Machine-learning estimates, not calculations

surrogate HSE06 run on diamond, Sn on the C sublattice in the first coordination shell of Cu at an interstitial site finished: charge-conserving binding energy for Sn_C(0) + Cu_i(0) → Sn_C–Cu_i(0) = 0.05 eV
ML-predicted HSE06 run on α-Al2O3, single F interstitial next to C on the O sublattice finished: binding energy (positive if they attract) (C_O(-1) + F_i(-1) → C_O–F_i(-2)) = -0.17 eV
surrogate HSE06 run on crystalline InGaZnO4, with Ga and Zn ordered in rows, Al_Zn-K_Zn complex finished: binding energy at E_F = the valence band's top = -0.04 eV
surrogate HSE06 run on wurtzite AlN (P63mc), single Ba atom replacing Al paired with substitutional Y on the Al site at nearest-neighbour distance finished: binding energy (positive if they attract) (Ba_Al(+1) + Y_Al(0) → Ba_Al–Y_Al(+1)) = 0.21 eV
ML-HSE06 run on monoclinic HfO2, complex of a P_Hf substitution and an extra, interstitial N atom finished: binding energy for P_Hf(+1) + N_i(-3) → P_Hf–N_i(-2) = 2.54 eV
ML-estimated HSE06 run on cubic Sc2O3, one Si atom in place of a host Sc atom paired with substitutional Ta on the Sc site at nearest-neighbour distance finished: energy lowering upon pairing, Si_Sc(-1) + Ta_Sc(-2) → Si_Sc–Ta_Sc(-3) = 0.22 eV
ML-predicted HSE06 run on sinoite (Si2N2O), single Nb atom replacing Si directly beside one La atom in place of a host Si atom finished: binding energy in the neutral charge state = 2.79 eV
surrogate HSE06 run on hexagonal GaN, N_Ga substitution paired with a Nb_Ga substitution finished: binding energy (positive if they attract) (Fermi level at mid-gap) = 0.99 eV
surrogate HSE06 run on zinc-blende GaAs, first-neighbour pair formed by Te on the As sublattice and an interstitial Li atom finished: stabilization energy of the pair in Te_As(+1) + Li_i(+1) → Te_As–Li_i(+2) = -0.34 eV
surrogate HSE06 run on CuAu-I ordered InGaAs2 (P-4m2), nearest-neighbour configuration of the Be-on-In substitution and an interstitial Na atom, an ordered alloy finished: binding energy of the complex formed via Be_In(-1) + Na_i(+1) → Be_In–Na_i(0) = 0.29 eV
estimated HSE06 run on monoclinic ZrO2 (P21/c), beryllium atom occupying a zirconium site paired with substitutional strontium on the zirconium sublattice finished: binding energy (attraction positive) for Be_Zr(0) + Sr_Zr(-2) → Be_Zr–Sr_Zr(-2) = 1.71 eV
surrogate HSE run on silicon, substitutional tin dopant next to interstitial vanadium finished: binding energy (positive if they attract) (Sn_Si(0) + vanadium_i(+2) → Sn_Si–vanadium_i(+2)) = 0.13 eV
ML-predicted HSE06 run on β-Ga2O3, tantalum at a gallium site beside chlorine substituting for oxygen finished: binding energy of the neutral pair = -0.04 eV
ML-predicted HSE06 run on Hf0.5Zr0.5O2 in hafnia's polar orthorhombic form, with Hf and Zr in alternate (001) planes, aluminum at a zirconium site next to beryllium replacing a zirconium atom finished: complex binding energy, Al_Zr(-1) + Be_Zr(0) → Al_Zr–Be_Zr(-1) = 1.16 eV
estimated HSE06 run on zinc-blende SiGe (F-43m), complex of As replacing a Si atom and Mg substituting for Si, an ordered alloy finished: complex binding energy, As_Si(+1) + Mg_Si(-2) → As_Si–Mg_Si(-1) = 0.63 eV
estimated HSE06 run on zinc-blende GaP, Cl replacing a P atom paired with a S atom occupying a P site finished: binding energy (positive if they attract) (between neutral defects) = 0.32 eV